ML-HSE predicts that a C dopant on an O site (CO) in calcium metagermanate (No. 14) (remark: further charges may be stable) has a (0/-1) thermodynamic transition level above the valence band edge of 3.55 eV. ML-r²SCAN with hybrid band edges predicts that an InGaAs2 channel with a P0.9Sc0.1O2.4 dielectric (remark: a learned potential made the glass; this method failed a lab check) has a CBO (barrier for electrons) of 5.04 eV. ML-r²SCAN gives the (0001) Ge2TaO6 surface (No. 148) a surface energy σ of 0.09 J/m^2. an ML model of a learned potential predicts that amorphous Sb30As16Te54 has a ρ of 5.89 g/cc. ML-HSE06+SOC predicts that the InGaAs (In content 43.75%)/AlAsSb (Sb content 50%) heterojunction (substrate: ZnS0.3125Te0.6875(110)) (remark: this method failed a lab check) has a conduction band step from In0.4375Ga0.5625As to AlAs0.5Sb0.5 of 0.81 eV. ML-r²SCAN gives V3Si on 3C-SiC(001) an interface energy E_int of 2.16 J/m^2. ML-r²SCAN+rVV10 gives non-crystalline indium yttrium oxide (Y/(In+Y) = 0.31) (remark: a learned potential made the glass) a ρ of 6.32 g/cc. ML-r²SCAN gives LiErGa5As3Se4O (Imm2) a static ε_r of 12.7.